Estimated by a model fitted to DFT

Q: What does ML-predicted r2SCAN+rVV10 give for Pt₂Si(112) [I4/mmm] on a NiB(111) [Cmcm] substrate?
A: The work of interfacial separation is 2.62 J/m^2.

Q: What does ML-predicted r2SCAN+rVV10 give for HfTe₂(0001) [P3̄m1] on a LaNi₂(111) [Fd3̄m] substrate?
A: The work of interfacial separation is 1.39 J/m^2.

Q: What does ML-predicted r2SCAN+rVV10 give for Ti₉Se₂(010) [Pbam] on a MgGeN₂(100) [Pna2₁] substrate (remark: this method failed a lab check: work of separation)?
A: The work of interfacial separation is 2.21 J/m^2.

Q: What does ML-predicted r2SCAN+rVV10 give for P-6m2 WN(10-10) on Fd-3m Ge(100) (remark: this method failed a lab check: work of separation)?
A: The work of interfacial separation is 1.53 J/m^2.

Q: What does ML-predicted r2SCAN+rVV10 give for BaSnO₃(100) [Pm3̄m] on a BaSrTi₂O₆(110) [I4mm] [perovskite (100)] substrate?
A: The work of interfacial separation is 2.69 J/m^2.

Task: estimate the ML-predicted r2SCAN+rVV10 result for P6/mmm LaGa2(0001) on Cmcm ZrSi2(001).
Answer: work of interfacial separation 2.11 J/m^2

Q: What does ML-predicted r2SCAN+rVV10 give for NbSi₂(0001) [P6₂22] on a MgV₂O₆(001) [C2/m] substrate (remark: this method failed a lab check: work of separation)?
A: The work of interfacial separation is 1.34 J/m^2.

Q: What does ML-predicted r2SCAN+rVV10 give for Rh₂P(111) [Fm3̄m] on a Hf₃AlN(001) [Cmcm] substrate?
A: The work of interfacial separation is 3.51 J/m^2.

Q: What does ML-predicted r2SCAN+rVV10 give for P63mc MoN(10-10) on P63/mmc LaSeF(10-10) (remark: this method failed a lab check: work of separation)?
A: The work of interfacial separation is 1.13 J/m^2.

Task: estimate the ML-predicted r2SCAN+rVV10 result for P63/mmc Cr2AlC(0001) on P21/m MoTe2(001).
Answer: work of interfacial separation 2.02 J/m^2

Q: What does ML-predicted r2SCAN+rVV10 give for Cu₃Au(111) on top of BaF₂(110) (remark: this method failed a lab check: a work of adhesion's change between two substrates)?
A: The work of separation (WoS) is 0.41 J/m^2.

Task: estimate the ML-predicted r2SCAN+rVV10 result for Al₃Sc(111) on top of Mo₂C(101) (remark: this method has passed no lab check, and failed one on pairs that react).
Answer: work of separation (WoS) 3.45 J/m^2

Q: What does ML-predicted r2SCAN+rVV10 give for Ni₃Sn₄(100) [C2/m] on a ZnSnF₆(011̄2) [R3̄] substrate (remark: this method failed a lab check: work of separation)?
A: The work of interfacial separation is 0.75 J/m^2.

Task: estimate the ML-predicted r2SCAN+rVV10 result for LiTl(110) [Pm3̄m] on a Pt(111) [Fm3̄m] substrate.
Answer: work of interfacial separation 3.16 J/m^2

Q: What does ML-predicted r2SCAN+rVV10 give for P63/mmc Co(10-10) on P63/mmc NiAs(10-10)?
A: The work of interfacial separation is 2.61 J/m^2.

Task: estimate the ML-predicted r2SCAN+rVV10 result for ZrPtGe(001) [Pnma] on an AuSn₄(001) [Ccce] substrate.
Answer: work of interfacial separation 1.96 J/m^2

Task: estimate the ML-predicted r2SCAN+rVV10 result for Sc(0001) on top of LaGaO₃(120) (remark: this method failed a lab check: a work of adhesion's change between two substrates).
Answer: work of separation (WoS) 3.06 J/m^2

Q: What does ML-predicted r2SCAN+rVV10 give for CuMnAs(001) [P4/nmm] on a Sr₃As₄(110) [Fdd2] substrate (remark: this method failed a lab check: work of separation)?
A: The work of interfacial separation is 1.63 J/m^2.

Q: What does ML-predicted r2SCAN+rVV10 give for K(100) [Im3̄m] on an YB₂(101̄1) [P6/mmm] substrate?
A: The work of interfacial separation is 0.68 J/m^2.

Task: estimate the ML-predicted r2SCAN+rVV10 result for Pt₃Ge₂(001) [Pnma] on a Li₃P(0001) [P6₃/mmc] substrate (remark: this method failed a lab check: work of separation).
Answer: work of interfacial separation 1.17 J/m^2

Task: estimate the ML-predicted r2SCAN+rVV10 result for P-421c Pd4Se(001) on Cmc21 Ge2ON2(110) (remark: this method failed a lab check: work of separation).
Answer: work of interfacial separation 2.22 J/m^2

Q: What does ML-predicted r2SCAN+rVV10 give for InP(110) [F4̄3m] on a Lu₂Sn₂O₇(110) [Fd3̄m] substrate?
A: The work of interfacial separation is 0.87 J/m^2.

Q: What does ML-predicted r2SCAN+rVV10 give for Fm-3m VN(100) on Pm-3m ScAl3(100)?
A: The work of interfacial separation is 2.48 J/m^2.

Task: estimate the ML-predicted r2SCAN+rVV10 result for Cu₃Al(001) [Pmmn] on a ScSi(001) [Cmcm] substrate.
Answer: work of interfacial separation 2.42 J/m^2